Machine-learning estimates:

| crystal | functional | γ_int [J/m²] |
|---|---|---|
| VSi2 on ZnO(10-10) | ML-DFT-r2SCAN | 1.37 |
| NiAl/In₂AsP(110) metal-semiconductor junction | ML-DFT-r2SCAN | 1.25 |
| HfC/InAs(001) metal-semiconductor junction | ML-DFT-r2SCAN | 0.83 |
| ScPt/AlN(0001̄) metal-semiconductor junction | ML-DFT-r2SCAN | 1.61 |
| TaTe₂/GaN(0001) metal-semiconductor junction | ML-DFT-r2SCAN | 1.26 |
| Ni₂Si/AlN(101̄0) metal-semiconductor junction | ML-DFT-r2SCAN | 2.38 |
| Sc₂Pt/Si(110) metal-semiconductor junction, with interfacial Pt | ML-DFT-r2SCAN | -0.55 |
| YNi/F-terminated diamond(110) metal-semiconductor junction | ML-DFT-r2SCAN | -5.18 |
| PtIn₂/Si(001) metal-semiconductor junction, with interfacial Ge | ML-DFT-r2SCAN | 0.83 |
| ScGa on Si(001), with segregated W | ML-DFT-r2SCAN | 0.33 |
| RhO₂/Cd₂SeTe(001) metal-semiconductor junction | ML-DFT-r2SCAN | -0.34 |
| HfCo/InAlP₂(110) metal-semiconductor junction | ML-DFT-r2SCAN | 0.43 |
| Pd5In3 on GaSb(110) | ML-DFT-r2SCAN | 0.44 |
| VSi₂/GaSb(001) metal-semiconductor junction | ML-DFT-r2SCAN | 1.70 |
| Au₃In/SiGe(110) metal-semiconductor junction | ML-DFT-r2SCAN | 0.51 |
| Ti₂Pd₃/AlGaN₂(0001) metal-semiconductor junction | ML-DFT-r2SCAN | 0.61 |